Estimated by a model fitted to DFT

{"compound": "tetragonal Hf5Te4 (110) grown on CsCl-type TlCl (100)", "method": "ML-estimated r2SCAN+rVV10", "remark": "this method failed a lab check: work of separation", "work of separation [J/m²]": 0.3}